Please note that all values here are machine-learned estimates of the indicated method's results, not actual calculations or measurements. Some random noise has been added.

When the nearest-neighbour pair of the Ag_i defect and one Be atom in place of a host Zn atom in ZnSe (remark: all defects neutral) is treated with ML-predicted HSE06, the pair binding energy is about 0.9 eV.
Within the ML-predicted r2SCAN approximation, the bulk-to-interface transfer energy (dopant energy at the best interface site minus that in the semiconductor) for the F_i defect at the Nb3Pt (relaxed from COD 1538015)/Si(110) interface (remark: an idealized interface) takes the value -1.6 eV.
Estimated dopant segregation energy for the Ni2Ge (Co2Si type)/Ge(001) interface with one Hf atom in an interstitial position (remark: an idealized interface) (ML-predicted r2SCAN): about -2.9 eV.
The ML-predicted r2SCAN result for the best-site segregation energy of Zn on the Si sublattice at the boundary between Si(111) and a film of NbO (relaxed from COD 1010410) (remark: an idealized interface) is about -2.0 eV.
ML-predicted r2SCAN segregation energy (minimum dopant energy over interface sites minus its energy within the semiconductor) for an extra Sc atom between lattice sites at the Si(110) face beneath a layer of PtAl2 (remark: an idealized interface): -2.79 eV.
System: the Ir(001)/corundum-type Al2O3(0001) boundary decorated with C impurities at 1.2e15 cm⁻² (remark: not checked against measurements); functional: ML-predicted r2SCAN; relaxed separation work: 0.78 J/m².
With the ML-predicted HSE06 functional, the cumulative binding energy for a cluster of one Mg and three P substituted next to a vacancy in germanium (remark: all defects neutral) works out to 6.0 eV.
Next is a defect pair in β-Ga2O3 with the Cu_i defect next to Cl occupying one O site, where ML-predicted HSE06 puts the defect binding energy (pair and separate parts all uncharged, positive means bound) at about -0.7 eV.
Modelling monolayer WS2 with one O atom adsorbed on the sheet sitting right next to C occupying one S site with ML-predicted HSE06, one finds that the neutral binding energy (referenced to the two isolated neutral defects, positive if pairing is favoured) is 2.2 eV.
In this work, the overall cluster binding energy (all species neutral, positive when more stable than the fully separated parts) for a vacancy with three Sn on neighbouring lattice sites in silicon at the ML-predicted HSE06 level is about 2.39 eV.
As for Sn at a site normally held by Si at the interface between Gd and SiGe(110) (remark: an idealized interface), the segregation energy (best interface site versus semiconductor bulk, negative values favour pile-up) with ML-predicted r2SCAN comes out at -0.31 eV.
[ML-predicted r2SCAN] The interface segregation energy for the Fe_i defect in the interfacial region of amorphous Tm0.7Al0.3O0.91N0.39/SiGe3(001) (remark: an idealized interface; a learned potential made the glass) is about -2.3 eV.
The value we adopt for the ML-predicted r2SCAN+rVV10 relaxed adhesion energy (work per area to split the interface, minimized over which surface keeps the impurity) of Co(0001) in contact with Ta2O5(100) (B-type pentoxide structure) across an interface containing O at 0.60 monolayer coverage (remark: this method failed a lab check: a work of adhesion's change between two substrates) is 0.4 J/m².
Based on ML-predicted HSE06, the association energy (energy released on pairing, with all species neutral) for interstitial O adjacent to a single Sb atom replacing Se in bulk 2H-WSe2 is estimated at -0.3 eV.
The value we adopt for the ML-predicted HSE06 neutral-state binding energy of B substituting for Ge with the Cr_i defect as its nearest neighbour in SiGe, ordered as zinc blende (the real alloy is random) is about 1.6 eV.
The ML-predicted HSE06 functional places the neutral-pair binding energy for the Cd-on-Zn substitution and one P atom in place of a host S atom in adjacent positions in the zinc-blende ZnS lattice at 0.89 eV.
[ML-predicted HSE06] The defect binding energy (pair and separate parts all uncharged, positive means bound) for Y at a site normally held by Si paired with the N_i defect at nearest-neighbour distance in SiGe (F-43m) is 2.1 eV.
